Learned estimates of DFT results

## tetragonal KN3 (001) on SiC (111)B (F-43m)
ML-r2SCAN+rVV10 with HSE06 band edges results
valence band lineup (KN3 measured from SiC): -0.99 eV